LaScO3/Sr0.5Ca0.5Zr0.75Ti0.25O3 on a (001) SrTiO3 substrate by an ML model of a dielectric-dependent hybrid with spin–orbit coupling (remark: this method failed a lab check) -> conduction band discontinuity ΔEc (positive if higher in Sr0.5Ca0.5Zr0.75Ti0.25O3) -1.78 eV
CaGeO3/La0.5Bi0.5ScO3 on SrTiO3(001) by an ML model of a dielectric-dependent hybrid with spin–orbit coupling (remark: this method failed a lab check) -> conduction band discontinuity ΔEc (positive if higher in La0.5Bi0.5ScO3) 1.20 eV
SrZrO3/AgSb0.5Ta0.5O3 on a (001) SrTiO3 substrate by an ML model of a dielectric-dependent hybrid with spin–orbit coupling (remark: this method failed a lab check) -> conduction band discontinuity ΔEc (positive if higher in AgTa0.5Sb0.5O3) -1.45 eV
β-Al0.75Ga1.25O3/β-Al1.5In0.5O3 on β-In0.25Ga1.75O3(−201) by an ML model of a dielectric-dependent hybrid with spin–orbit coupling (remark: this method failed a lab check) -> conduction band discontinuity ΔEc (positive if higher in β-Al1.5In0.5O3) 0.50 eV